The ML-estimated electrical resistivity of WN0.882O0.098 (Fm-3m) is 91 microhm-centimetres at ambient temperature.